Approximate values from a learned model for possibly hypothetical materials (not simulated directly):

Calculations on amorphous Ge10S61Sb29 with ML-r2SCAN (remark: a learned potential made the glass) yield a static dielectric constant of 14.2.

With ML-r2SCAN+rVV10, we obtain for bilayer HgCdAsBr (remark: this method failed a lab check) an interfacial work of separation of 0.356 J/m^2.